Provenance: each value below was estimated by a machine-learned model emulating the named method, and none was calculated or measured. Some random noise has been added.

The value we adopt for the ML-estimated DFT (r2SCAN) dopant segregation energy (best interface site relative to the semiconductor interior, negative if the interface is preferred) of one gold atom in an interstitial position at the plane of contact between Pd (fcc) and SiGe(110) (remark: an idealized interface) is about -3.6 eV.
In the case of the Zn (hcp)/Ge(001) interface with interstitial palladium (remark: an idealized interface), the energy of segregation (dopant at the optimal interface site minus dopant in the semiconductor) from ML-estimated DFT (r2SCAN) is -2.6 eV.
The entry for ScPt (relaxed from COD 1523662) on Si(111) with magnesium on the Si sublattice at the interface (remark: an idealized interface) records the ML-estimated DFT (r2SCAN) interfacial dopant segregation energy as about -2.2 eV.
What does ML-estimated DFT (r2SCAN) give for the dopant segregation energy (positive if the dopant prefers the semiconductor interior to every interface site) of the Al_Si substitutional defect in the interfacial region of Li/Si(001) (remark: an idealized interface)? about -1.33 eV.
Property: interface segregation energy (lowest-energy interface site minus semiconductor bulk site); system: the B_Ge substitutional defect at the plane of contact between alpha-FeSi₂ (tetragonal) and Ge(001) (remark: an idealized interface); ML-estimated DFT (r2SCAN) value: about -1.4 eV.
Result for the CoSi₂/Si(111) interface with one tellurium atom in place of a host Si atom (remark: an idealized interface), ML-estimated DFT (r2SCAN) level, interfacial dopant segregation energy: about -1.4 eV.
In this work, the segregation energy per atom (most stable interface position minus a position inside the semiconductor) for the YGe/SiGe(001) interface with the tungsten interstitial (remark: an idealized interface) at the ML-estimated DFT (r2SCAN) level is -2.0 eV.
The value we adopt for the ML-estimated DFT (r2SCAN) best-site segregation energy (interface minus semiconductor interior) of the As_Si substitutional defect placed at the NbCr₂-on-Si(001) interface (remark: an idealized interface) is -0.55 eV.
For one antimony atom in place of a host Si atom at the interface that SiGe(110) forms with Au₅Sn (remark: an idealized interface), the ML-estimated DFT (r2SCAN) best-site segregation energy (interface minus semiconductor interior) is -1.5 eV.
In ML-estimated DFT (r2SCAN), the energy of segregation (dopant at the optimal interface site minus dopant in the semiconductor) associated with the oxygen interstitial at the interface of Sb on Si(111) (remark: an idealized interface) is about -0.50 eV.
Based on ML-estimated DFT (r2SCAN), the segregation energy (dopant energy at the best interface site minus that inside the semiconductor) for a substitutional beryllium atom located at the Si(001)/La₅Si₃ boundary (remark: an idealized interface) is estimated at -1.4 eV.
According to ML-estimated DFT (r2SCAN), the best-site segregation energy (interface minus semiconductor interior) for an interface between Al and SiGe(001) containing an interstitial molybdenum atom (remark: an idealized interface) equals -2.8 eV.
For one sulfur atom in an interstitial position at the interface of ScPd₃ (relaxed from COD 1523568) on Si(001) (remark: an idealized interface), the segregation energy per atom (most stable interface position minus a position inside the semiconductor) expected from ML-estimated DFT (r2SCAN) is about -2.1 eV.
[ML-estimated DFT (r2SCAN)] The segregation energy (dopant energy at the best interface site minus that inside the semiconductor) for an interstitial zirconium atom at the plane of contact between ZrIr₂ (relaxed from COD 1522490) and Si(001) (remark: an idealized interface) is about -2.2 eV.
The short answer is that the ML-estimated DFT (r2SCAN) segregation energy (final minus initial energy as the dopant leaves the semiconductor interior for the best interface site) for substitutional carbon on the Si site at the Sc₅Si₃ (Mn5Si3 type)/Si(111) interface (remark: an idealized interface) is about -1.09 eV.
Here the interface segregation energy (referenced to the dopant inside the semiconductor, negative if the best interface site attracts it) for the ScAs (rock salt)/Si(001) interface with sulfur on the Si sublattice (remark: an idealized interface) is given by ML-estimated DFT (r2SCAN) as -1.4 eV.
Q: What is the ML-estimated DFT (r2SCAN) segregation energy (energy change on moving the dopant from inside the semiconductor to its most stable interface site) for the niobium interstitial at the interface of Si(001) with an overlayer of Ta₂Ni (relaxed from COD 1524530) (remark: an idealized interface)? A: -2.1 eV.
